Surrogate-model predictions

formula; method; remark; work of separation [J/m²]
tetragonal NbP(001)/hexagonal Co(0001) stack; ML-predicted r2SCAN+rVV10; -; 4.26
trigonal Li2ZrF6(10-11)/cubic BAs(110) stack; ML-predicted r2SCAN+rVV10; -; 0.51
Al(111) deposited on N-terminated ε-TaN-type TaN(11−21); ML-predicted r2SCAN+rVV10; this method has passed no lab check, and failed one on pairs that react; 2.41
orthorhombic Sr2SnS4(100)/tetragonal RuIn3(101) stack; ML-predicted r2SCAN+rVV10; -; 1.05